Task: estimate the ML-r2SCAN+rVV10 result for the (011) surface of BaLaAgSe3 [Cmcm] (from the bulk band edges).
Answer: E_vac − E_VBM 5.62 eV

Task: estimate the ML-DFT-r2SCAN result for the (100) surface of Ca2MgHf2O7 [P-42_1m] (from the bulk band edges).
Answer: E_vac − E_VBM 6.02 eV

Q: What does ML-r2SCAN+U give for the (110) surface of Si2MoO6 [C2/c] (from the bulk band edges)?
A: The E_vac − E_VBM is 5.73 eV.

Task: estimate the ML-DFT-HSE06 result for the (100) surface of K2Rb2AlV2BiO10 [Ama2] (from the bulk band edges).
Answer: E_vac − E_VBM 6.10 eV

Q: What does ML-DFT-HSE06 give for the (10-1) surface of RbCuZrTe3 [P2_1/m] (from the bulk band edges)?
A: The E_vac − E_VBM is 2.97 eV.

Q: What does ML-DFT-HSE06 give for the (001) surface of BeGa2SiN4 [I-42m] (from the bulk band edges)?
A: The E_vac − E_VBM is 5.80 eV.

Task: estimate the ML-DFT-HSE06 result for the (010) surface of C6H2N2TeBr2 [P2_1/c] (from the bulk band edges).
Answer: E_vac − E_VBM 5.92 eV

Task: estimate the ML-r2SCAN+rVV10 result for the (10-1) surface of K2ThSnTe4 [P2/m] (from the bulk band edges).
Answer: E_vac − E_VBM 4.21 eV

Task: estimate the ML-DFT-HSE06 result for the (110) surface of Ba8TeAs4O [C2] (from the bulk band edges).
Answer: E_vac − E_VBM 3.28 eV

Q: What does ML-DFT-HSE06 give for the (310) surface of Ca15OsO16 [Im-3m] (from the bulk band edges)?
A: The E_vac − E_VBM is 3.12 eV.

Task: estimate the ML-DFT-HSE06 result for the (111) surface of MgO [C2/c] (from the bulk band edges).
Answer: E_vac − E_VBM 5.89 eV

Task: estimate the ML-DFT-HSE06 result for the (100) surface of CaCl2 [Pnma] (from the bulk band edges).
Answer: E_vac − E_VBM 8.89 eV

Q: What does ML-DFT-r2SCAN give for the (101) surface of TaVO5 [Pnma] (from the bulk band edges)?
A: The E_vac − E_VBM is 9.33 eV.

Q: What does ML-DFT-r2SCAN give for the (010) surface of Sr2TiOF6 [Cc] (from the bulk band edges)?
A: The E_vac − E_VBM is 8.11 eV.

Q: What does ML-DFT-HSE06 give for the (10-1) surface of CoAsO4 [C2/m] (from the bulk band edges)?
A: The E_vac − E_VBM is 8.96 eV.

Task: estimate the ML-DFT-HSE06 result for the (-221) surface of Mg4HfN4 [P-1] (from the bulk band edges).
Answer: E_vac − E_VBM 4.68 eV

Q: What does ML-r2SCAN+rVV10 give for the (010) surface of Al5Te6Au5Se4 [Ibam] (from the bulk band edges)?
A: The E_vac − E_VBM is 5.47 eV.

Task: estimate the ML-r2SCAN+rVV10 result for the (130) surface of NaAuUSe3 [Cmcm] (from the bulk band edges).
Answer: E_vac − E_VBM 4.80 eV

Task: estimate the ML-r2SCAN+U result for the (102) surface of TlNbF6 [I4/mmm] (from the bulk band edges).
Answer: E_vac − E_VBM 8.66 eV

Q: What does ML-DFT-r2SCAN give for the (011) surface of Ge4O3Se5 [P2] (from the bulk band edges)?
A: The E_vac − E_VBM is 6.63 eV.

Q: What does ML-DFT-r2SCAN give for the (001) surface of Ba3GeO5 [I4/mcm] (from the bulk band edges)?
A: The E_vac − E_VBM is 2.40 eV.

Q: What does ML-r2SCAN+rVV10 give for the (101) surface of RbSr4Bi3O [I4/mcm] (from the bulk band edges)?
A: The E_vac − E_VBM is 3.06 eV.

Task: estimate the ML-DFT-r2SCAN result for the (21-34) surface of Al6MoO12 [R-3] (from the bulk band edges).
Answer: E_vac − E_VBM 7.65 eV

Task: estimate the ML-DFT-HSE06 result for the (3-2-12) surface of Sr6CoZr(BO3)6 [R-3] (from the bulk band edges).
Answer: E_vac − E_VBM 6.30 eV

Q: What does ML-DFT-HSE06 give for the (110) surface of Cr2MoO6 [Pbcn] (from the bulk band edges)?
A: The E_vac − E_VBM is 7.74 eV.

Q: What does ML-DFT-r2SCAN give for the (111) surface of RbNbVAgSnO8 [Pmma] (from the bulk band edges)?
A: The E_vac − E_VBM is 6.07 eV.

Q: What does ML-DFT-HSE06 give for the (21-31) surface of Si3N4 [P-6] (from the bulk band edges)?
A: The E_vac − E_VBM is 6.93 eV.

Task: estimate the ML-DFT-HSE06 result for the (010) surface of YHfO4 [P2/c] (from the bulk band edges).
Answer: E_vac − E_VBM 8.41 eV

Q: What does ML-DFT-r2SCAN give for the (120) surface of FrPt2S3 [Aea2] (from the bulk band edges)?
A: The E_vac − E_VBM is 4.74 eV.

Q: What does ML-DFT-HSE06 give for the (010) surface of Na2AsS3 [Pmma] (from the bulk band edges)?
A: The E_vac − E_VBM is 5.82 eV.

Task: estimate the ML-DFT-r2SCAN result for the (10-12) surface of CaNb4O11 [P6_322] (from the bulk band edges).
Answer: E_vac − E_VBM 7.33 eV

Task: estimate the ML-DFT-HSE06 result for the (110) surface of Ga2O2Se [C2/c] (from the bulk band edges).
Answer: E_vac − E_VBM 6.70 eV